Estimates, from a fitted model

Columns: ML-estimated static dielectric constant; ML-estimated band gap [electronvolts]; ML-estimated Young's modulus [GPa]
PrK$_2$SiN$_3$O$_{12}$ 6.3, 4.64, 44
MgNiSe$_2$ 19.3, 0.64, 75
CaN$_2$·Li$_2$S 11.8, 1.99, 100
Ta$_3$TbCa$_3$O$_{12}$ 27.6, 4.60, 190
Na1.25Ag0.75MoO4 8.4, 3.44, 47
Fe$_3$TbCa$_4$O$_{10}$ (Cm) 19.4, 2.16, 150
GeS0.06O1.94 7.8, 4.68, 90
Cs$_{1.9}$K$_{0.1}$B$_2$Se$_5$ (C2/c) 7.2, 2.41, 17
PRhI$_6$ 7.3, 1.46, 16
MgNa$_2$GeSe$_4$ 12.0, 2.63, 34
Ca9Ce2Ti12O36 198, 3.07, 240
Ba$_2$YNbCe$_{0.0147}$Tb$_{0.0013}$O$_{6.032}$ (Fm-3m) 44.1, 3.81, 210
La$_2$Zn$_2$O$_5$ 26.7, 4.09, 150
Ba$_2$Ce$_{0.018}$DyNb$_{0.3}$Sb$_{0.7}$O$_{6.04}$ 23.2, 3.76, 200
NbTiYbO$_6$ (Pnma) 29.3, 3.76, 200
Li$_3$P$_{1.9}$S$_{0.1}$O$_8$ 5.6, 7.76, 76
SrNaBO3 10.4, 5.80, 90
CoO$_9$Sr$_3$Ta$_2$ 26.4, 2.92, 190
DyFeSe3 20.6, 0.58, 76
F 2.82, 6.13, 9
Sn3Pb2F10 27.8, 4.26, 29
CdCl$_2$O$_6$ 6.3, 6.60, 28
Ca$_2$FeO$_6$W 21.1, 1.37, 160
NdSr$_4$B$_3$O$_{10}$ 11.0, 5.77, 100
Ba$_2$YbNbMo$_{0.02}$O$_{5.5752}$N$_{0.4848}$ 33.0, 3.31, 170
HoAs5O14 8.6, 4.60, 90
YGeO$_3$ 10.5, 4.89, 150
TiPrBO$_5$ 25.4, 3.44, 170
BiKF4 15.3, 4.98, 53
SrZr(GeO3)3 9.9, 5.16, 120
LiClO$_3$ 5.7, 8.09, 39
Ca0.18Mg1.62Fe0.22SiO4 7.7, 4.29, 180